According to ML-r²SCAN+rVV10, glassy Zr–Sc–O (18.2 at.% Zr, 18.2 at.% Sc and 63.6 at.% O) (remark: a learned potential made the glass) has a density of 4.78 g/cm^3.